Values estimated by a neural network for real and hypothetical materials (not first-principles results).

cadmium diarsenide (space group P43212), V_As center
functional: ML-hybrid DFT (HSE06)
remark: further charges may be stable
transition level above valence band (+1/0): 0.7 eV

RbZn2O2 (space group I41/amd), interstitial H
functional: ML-hybrid DFT (HSE06)
remark: further charges may be stable
transition level above valence band (+1/0): 1.6 eV